# Approximate values from a learned model for materials that may not exist (not calculations)

With ML-r²SCAN, we obtain for orthorhombic CaCu2ZnSi (space group Imm2, no. 44) a plasma frequency ω_p of 5.70 eV.
Calculations on Hf6Zr5Ti4Nb5 (space group P4/mmm) with ML-r²SCAN yield a plasma frequency ω_p of 3.48 eV.